Neural-network predictions for known or invented materials (not first-principles results)

ML-r2SCAN+rVV10 and r2SCAN run on tetragonal ordered ZnTe0.5Se0.25S0.25 [I-42m] finished: polaron binding energy for electrons = 10 meV
ML-r2SCAN+U run on monoclinic Cu2NiPaO6 [C2/m] finished: energy separation to the next valence band of the same spin = 0.165 eV
ML-r2SCAN+rVV10 run on rhombohedral HgTlPTe [R3m] finished: widest gap in the phonon density of states = 108 cm^-1
ML-r2SCAN with HSE06 band edges run on ZrGe2 on BP(110) (remark: this method failed a lab check) finished: hole Schottky barrier = 0.67 eV